| Compound | Space group | Method | Largest principal plasma frequency [eV] |
|---|---|---|---|
| RhPt6Sb | P4/mmm, No. 123 | ML-DFT (r2SCAN) | 3.98 |
| La5Fe2Sc | I4/mcm, No. 140 | ML-DFT (r2SCAN) | 2.19 |
| Y8Sc16Cu21Pd3 | Pmma | ML-DFT (r2SCAN) | 3.28 |
| La3Y3As2PS3 | P4mm, No. 99 | ML-r2SCAN+rVV10 | 4.37 |